Properties predicted by machine learning for real and hypothetical materials.

glassy Si₁₁S₅₈As₃₁ | ML-r²SCAN+rVV10 (remark: a learned potential made the glass) | material density: 2.76 g/cc